Machine-learning estimates.

SrAgP [P4/nmm] / ML-r2SCAN meta-GGA / hole density of states mass 0.59 m_e